These calculated values have been blurred a little, so none is exact

compound; space group; case; theory; remark; result
BAs; F-43m; F migration by the interstitial mechanism, zinc-blende, charge +1; approximate r2SCAN; "At the lowest form or the saddle a carrier is only weakly bound, and spreads over much of the supercell; The program warned of excitonic_instability at the lowest form or on the highest hop, so an electronic state may not be the lowest"; migration barrier (in all three dimensions) 1.65 eV
ZnTe; F-43m; diffusing Si interstitials with charge +2, zinc-blende; approximate r2SCAN; -; migration energy (in all three dimensions) 1.23 eV
In2O3; Ia-3; Be_int in charge state +2, bixbyite; approximate HSE06; -; activation energy for migration (in all three dimensions) 1.88 eV
ZnS; F-43m; Be interstitial [+2], zinc-blende; approximate r2SCAN; -; migration barrier (in all three dimensions) 1.39 eV